| compound | method | remark | Schottky barrier to the conduction band [eV] |
|---|---|---|---|
| Cu(100) on a BaCu4S3(011) substrate | ML-r²SCAN+rVV10 with HSE06 band edges | this method failed a lab check | 0.18 |
| TiAl(101) on a GaAs(110) substrate | ML-r²SCAN+rVV10 with HSE06 band edges | this method failed a lab check | 0.44 |
| Fm-3m YP(100) on F-43m BN(110) | ML-r²SCAN+rVV10 with HSE06 band edges | this method failed a lab check | 2.37 |
| Ba2Nb5O9(001) on a Cu2O(110) substrate | ML-r²SCAN+rVV10 with HSE06 band edges | this method failed a lab check | 0.56 |
| LaTe(100) on a BaCl2(001) substrate | ML-r²SCAN+rVV10 with HSE06 band edges | this method failed a lab check | 1.13 |
| Ti3AlC2(0001) on a Bi2Te2Se(0001) substrate, coincidence cell 2 | ML-r²SCAN+rVV10 with HSE06 band edges | this method failed a lab check | -0.77 |
| NbB(111) on a Ba4Ta2O9(0001) substrate | ML-r²SCAN+rVV10 with HSE06 band edges | this method failed a lab check | 4.02 |
| P63/mmc PtSb(10-10) on Pm-3m TlBr(110) | ML-r²SCAN+rVV10 with HSE06 band edges | this method failed a lab check | 0.57 |